Calculated results with some random noise added

{"compound": "HfO2", "space_group": "Pca21", "system": "Sc on Hf's site next to Y on Hf's site", "method": "approximate HSE06", "remark": "the host may rearrange around Sc_Hf–Y_Hf(0)", "association energy for neutral defects (positive = bound) [eV]": 0.55}